Calculated results with some random noise added

With approximate DFT-HSE06, we obtain for N on O's site next to a vacancy of O in HfO2 (space group Pca21) (remark: the host may rearrange around N_O–v_O(+7); N_O–v_O(+7) may not be converged; the host may rearrange around N_O(+5); N_O(+5) may not be converged; a level of N_O–v_O may be missing) a binding energy of the complex (N_{O}••••• + V_{O}•• → (N_{O}-V_{O})•••••••, isolated defects minus complex) of -1.15 eV.
Calculations on migration of the N_{O}–V_{O} pair in corundum alumina (charge state +1) with approximate DFT-HSE06 yield a migration barrier for 3D percolation of 2.6 eV.